Machine-learning estimates, not calculations

SiC (space group F-43m), N migration by the interstitial mechanism, 3C, charge -1
functional: ML-DFT-r2SCAN
migration barrier: 2.29 eV

alpha-quartz SiO2 (space group P3221), C on O's site next to Y on Si's site
functional: surrogate DFT-HSE06
pair binding energy (energy cost of separating the pair) for (C_{O}-Y_{Si})′ from C_{O}× + Y_{Si}′: 0.04 eV

wurtzite AlN (space group P63mc), As on N's site next to C on N's site
functional: surrogate DFT-HSE06
pair binding energy (energy cost of separating the pair) for (As_{N}-C_{N})• from As_{N}• + C_{N}×: 1.39 eV

cubic yttria (space group Ia-3), hafnium–tin defect pair (HfY–SnY)
functional: surrogate DFT-HSE06
remark: shallow levels aren't counted
transition level ε(0/-) measured from the VBM: 5.08 eV

bixbyite indium(III) oxide (space group Ia-3), diffusion of indium-site niobium via indium vacancies, doubly negative
functional: ML-DFT-r2SCAN
migration barrier: 2.84 eV

m-hafnia, scandium–nitrogen defect pair (Sc_{Hf}–N_{i})
functional: ML-predicted DFT-HSE06
remark: shallow levels aren't counted
transition level ε(2-/4-) measured down from the CBM: 1.75 eV

hexagonal gallium(III) nitride, selenium–vacancy defect pair (SeN–VGa)
functional: ML-estimated DFT-HSE06
remark: shallow levels aren't counted
transition level ε(+/0) measured from the VBM: 0.98 eV

molybdenite (molybdenum disulphide) (space group P63/mmc), selenium–yttrium defect pair (SeS–YMo)
functional: surrogate DFT-HSE06
remark: shallow levels aren't counted
transition level ε(-/2-) measured from the VBM: 0.69 eV